Values estimated by a neural network for possibly hypothetical materials (not first-principles results):

1. ZnSn2Sb2 [P63/mmc]: ML-r²SCAN+rVV10 plasma frequency ω$_{p}$ 3.54 eV
2. Ba$_{3}$Sr$_{3}$Nb$_{4}$V$_{8}$N$_{24}$ [P-31m, No. 162]: ML-DFT-HSE06 electronic contribution to the dielectric constant 6.99
3. amorphous Bi$_{16.6}$Zr$_{13.7}$Hf$_{5.8}$O$_{63.9}$: ML-r²SCAN+rVV10 (remark: a learned potential made the glass) formation energy per atom -2.68 eV atom⁻¹
4. Ba2CaGa2O6 [R-3m]: ML-DFT-r2SCAN E$_{f}$ -2.65 eV atom⁻¹
5. C$_{10}$H$_{10}$Co$_{3}$N$_{4}$O$_{12}$ [P2$_{1}$/c, No. 14]: ML-r²SCAN+rVV10 effective mass of electrons 11.1 m_e
6. rhombohedral CaSnO$_{3}$(0001)/tetragonal AuI(001) heterointerface: ML-r²SCAN+rVV10 with HSE06 band edges band offset VBM(CaSnO$_{3}$) − VBM(AuI) -1.04 eV
7. PtTaTe4 [P3m1]: ML-r²SCAN+rVV10 predicted band gap 0.00 eV
8. amorphous Y$_{23.4}$Si$_{14}$Ca$_{1.6}$O$_{53.7}$N$_{7.3}$: ML-r²SCAN+rVV10 (remark: a learned potential made the glass) mass density ρ$_{m}$ 4.30 g/cm^3
9. YRhSi$_{4}$ [Pbam, No. 55], Si and Rh on each other's sites, charge: 0: ML-DFT-r2SCAN formation energy of a pair of neighbouring anti-site defects 1.89 eV
10. Sr2FeTaO6 [Fm-3m], at 300 K: ML-DFT-r2SCAN monoisotopic lattice thermal conductivity 4.7 W/(m·K)
11. interface of Al$_{0.0625}$Ga$_{0.9375}$As with InAs$_{0.6875}$P$_{0.3125}$, coherently strained to (001)-oriented GaAs: ML-HSE06+SOC (remark: this method failed a lab check) band offset CBM(InAs$_{0.6875}$P$_{0.3125}$) − CBM(Al$_{0.0625}$Ga$_{0.9375}$As) -0.48 eV
12. ML WS$_{2}$/ZrN(100) interface: ML-r²SCAN+rVV10 unrelaxed work of adhesion 1.05 J/m2
13. RbLiHgTe$_{2}$ [P1, No. 1]: ML-r²SCAN+rVV10 predicted band gap 1.40 eV
14. ML arsenene/Ga(010) interface: ML-r²SCAN+rVV10 unrelaxed work of adhesion 0.92 J/m2
15. interface of Sr$_{0.5}$Pb$_{0.5}$HfO$_{3}$ with LaSc$_{0.75}$Lu$_{0.25}$O$_{3}$, coherently strained to (001)-oriented CaZrO$_{3}$: an ML model of a dielectric-dependent hybrid+SOC (remark: this method failed a lab check) band offset VBM(Sr$_{0.5}$Pb$_{0.5}$HfO$_{3}$) − VBM(LaSc$_{0.75}$Lu$_{0.25}$O$_{3}$) 0.46 eV
16. K$_{3}$Li$_{3}$Y$_{4}$Sc$_{2}$Se$_{6}$S$_{6}$ [C2/m, No. 12]: ML-DFT-r2SCAN bulk modulus B$_{0}$ 43.5 GPa
17. LaNiPd$_{2}$S$_{4}$ [P4$_{2}$/mmc, No. 131], (100) face: ML-RPBE E$_{ads}$ of CO (RPBE) -1.07 eV
18. hexagonal AgCoO$_{2}$(10-10) covered by triclinic HfZrO$_{4}$(101) [baddeleyite (-101)]: ML-r²SCAN+rVV10 (remark: this method failed a lab check) separation work 1.31 J/m2
19. Ag$_{3}$GaI$_{4}$ [Cm, No. 8], (110) face, from the bulk band edges: ML-DFT-HSE06 VBM depth below vacuum 6.02 eV
20. orthorhombic Ga(001) covered by monoclinic Zn$_{3}$Mo$_{2}$O$_{9}$(101): ML-r²SCAN+rVV10 (remark: this method failed a lab check) separation work 0.73 J/m2
21. amorphous Al$_{32.1}$Ta$_{5.7}$O$_{62.3}$: ML-r²SCAN with HSE06's shift (remark: a learned potential made the glass; this method failed a lab check) predicted Tauc gap 5.16 eV
22. MgAl$_{2}$SiO$_{6}$ [Pnma, No. 62], T/K = 300: ML-r²SCAN+U monoisotopic lattice thermal conductivity 11.0 W/(m·K)
23. SbO(NO$_{4}$) [C2/c, No. 15], (001) face, from the bulk band edges: ML-DFT-HSE06 VBM depth below vacuum 9.87 eV
24. ML MoSi$_{2}$N$_{4}$/Td-MoTe$_{2}$ interface: ML-r²SCAN+rVV10 unrelaxed work of adhesion 0.27 J/m2
25. Zr3Ru on amorphous Al2O3 with 4.5 O/nm² between them: ML-DFT-r2SCAN (remark: a learned potential made the glass) unrelaxed W$_{sep}$ 3.05 J/m2
26. Cr$_{3}$PtIr$_{4}$ [I4/mmm, No. 139]: ML-DFT-r2SCAN E$_{f}$ -0.25 eV atom⁻¹
27. Hg0.625Zn0.3125Mg0.0625Te/CdSe0.3125Te0.6875 on GaSb(001): ML-HSE06+SOC (remark: this method failed a lab check) band offset CBM(CdSe$_{0.3125}$Te$_{0.6875}$) − CBM(Hg$_{0.625}$Zn$_{0.3125}$Mg$_{0.0625}$Te) 0.23 eV
28. interface between a-Hf$_{0.9}$Zr$_{0.1}$O$_{2}$ and Ga$_{2}$AsSb: ML-r²SCAN with hybrid band edges (remark: a learned potential made the glass; this method failed a lab check) conduction band discontinuity (barrier for electrons) 2.47 eV
29. amorphous phosphorus-tellurium-sulfur (18 at.% P, 29 at.% Te and 53 at.% S): ML-r²SCAN+D3 (remark: a learned potential made the glass) predicted bandgap energy with band tails omitted 1.42 eV
30. film of Y(0001) on La$_{2}$SiO$_{5}$(100): ML-r²SCAN+rVV10 with HSE06 band edges n-type SBH 1.37 eV
31. La$_{2}$AuZn [Pmma, No. 51]: ML-DFT-PBEsol shear modulus of elasticity 21.0 GPa
32. amorphous Sn52Ga34Hf14 oxide: ML-r²SCAN+rVV10 (remark: a learned potential made the glass) formation energy per atom -2.10 eV atom⁻¹